Machine-learning estimates, not calculations

{"formula": "tantalum disilicide (0001) [P6_422] covered by iron(110) [Im-3m]", "xc": "ML-estimated r2SCAN+rVV10", "ideal work of separation [J/m2]": 5.05}
{"formula": "calcium(111) on a lanthanum scandate (100) substrate", "xc": "ML-estimated r2SCAN+rVV10", "remark": "this method failed a lab check: a work of adhesion's change between two substrates", "ideal work of separation [J/m2]": 1.27}
{"formula": "ScAlN2(010) [Pmc2_1] [wurtzite (10-10)] covered by aluminum nitride (11-20) [P6_3mc]", "xc": "ML-estimated r2SCAN+rVV10", "ideal work of separation [J/m2]": 1.75}
{"formula": "LaRu2(111) [Fd-3m] covered by Ti5Se4(100) [I4/m]", "xc": "ML-estimated r2SCAN+rVV10", "ideal work of separation [J/m2]": 1.57}
{"formula": "bismuth oxyiodide (001) [P4/nmm] covered by Ba2ZrO4(001) [I4/mmm]", "xc": "ML-estimated r2SCAN+rVV10", "ideal work of separation [J/m2]": 0.35}
{"formula": "sodium telluride (110) [Fm-3m] covered by PtAl(110) [P2_13]", "xc": "ML-estimated r2SCAN+rVV10", "remark": "this method failed a lab check: work of separation", "ideal work of separation [J/m2]": 1.13}
{"formula": "dinickel germanide (100) [Pnma] covered by FeAl6(001) [Cmcm]", "xc": "ML-estimated r2SCAN+rVV10", "ideal work of separation [J/m2]": 2.72}
{"formula": "Sr4P2O(001) [I4/mmm] covered by Mo3Ga(110) [Pm-3n]", "xc": "ML-estimated r2SCAN+rVV10", "remark": "this method failed a lab check: work of separation", "ideal work of separation [J/m2]": 2.04}
{"formula": "germanium(110) [Fd-3m] covered by Cr5B3(101) [I4/mcm]", "xc": "ML-estimated r2SCAN+rVV10", "remark": "this method failed a lab check: work of separation", "ideal work of separation [J/m2]": 3.4}
{"formula": "aluminum nitride (10-10) [P6_3mc] covered by RbYS2(10-11) [R-3m]", "xc": "ML-estimated r2SCAN+rVV10", "ideal work of separation [J/m2]": 0.56}
{"formula": "ruthenium diantimonide (010) [Pnnm] covered by yttrium oxyfluoride (0001) [R-3m]", "xc": "ML-estimated r2SCAN+rVV10", "ideal work of separation [J/m2]": 0.28}
{"formula": "cesium bromide (110) [Pm-3m] covered by PrMg2(100) [Fd-3m]", "xc": "ML-estimated r2SCAN+rVV10", "remark": "this method failed a lab check: work of separation", "ideal work of separation [J/m2]": 0.51}
{"formula": "lithium hexafluorozirconate (10-10) [P-31m] covered by Cs2P3(001) [Fmmm]", "xc": "ML-estimated r2SCAN+rVV10", "ideal work of separation [J/m2]": 0.18}
{"formula": "pentatungsten trisilicide (110) [I4/mcm] covered by tantalum monoboride (010) [Cmcm]", "xc": "ML-estimated r2SCAN+rVV10", "ideal work of separation [J/m2]": 5.18}
{"formula": "boron arsenate (100) [I-4] covered by palladium monogermanide (111) [Pnma]", "xc": "ML-estimated r2SCAN+rVV10", "remark": "this method failed a lab check: work of separation", "ideal work of separation [J/m2]": 0.64}
{"formula": "trichromium silicide (100) [Pm-3n] covered by ScNi2(100) [Fd-3m]", "xc": "ML-estimated r2SCAN+rVV10", "ideal work of separation [J/m2]": 4.14}
{"formula": "lithium telluride (110) [Fm-3m] covered by silver gallium selenide (101) [I-42d]", "xc": "ML-estimated r2SCAN+rVV10", "ideal work of separation [J/m2]": 0.59}
{"formula": "potassium selenide (110) [Fm-3m] covered by Hf5Te4(110) [I4/m]", "xc": "ML-estimated r2SCAN+rVV10", "remark": "this method failed a lab check: work of separation", "ideal work of separation [J/m2]": 0.74}
{"formula": "ditantalum boride (211) [I4/mcm] covered by Cu2SnTe3(010) [Imm2]", "xc": "ML-estimated r2SCAN+rVV10", "ideal work of separation [J/m2]": 2.3}
{"formula": "zirconium ditelluride (0001) [P-3m1] covered by Ir4Si5(001) [P2_1/m]", "xc": "ML-estimated r2SCAN+rVV10", "ideal work of separation [J/m2]": 0.88}
{"formula": "ScPd3(110) [Pm-3m] covered by PrHg(110) [Pm-3m]", "xc": "ML-estimated r2SCAN+rVV10", "ideal work of separation [J/m2]": 3.18}
{"formula": "thorium mononitride (111) [Fm-3m] covered by copper dialuminide (110) [I4/mcm]", "xc": "ML-estimated r2SCAN+rVV10", "ideal work of separation [J/m2]": 2.86}
{"formula": "ZrPtGe(101) [Pnma] covered by Ti3AlN(100) [Pm-3m]", "xc": "ML-estimated r2SCAN+rVV10", "ideal work of separation [J/m2]": 3.36}
{"formula": "Pd3Te2(010) [Cmcm] covered by ScRh3(100) [Pm-3m]", "xc": "ML-estimated r2SCAN+rVV10", "ideal work of separation [J/m2]": 3.32}